Surrogate-model predictions

{"compound": "monoclinic HfO2", "system": "Y-on-Hf substitution as a nearest neighbour of Te occupying one O site", "method": "ML-estimated HSE06", "remark": "shallow levels aren't counted", "charge transition level (+3/+1) below the conduction band minimum [eV]": 4.14}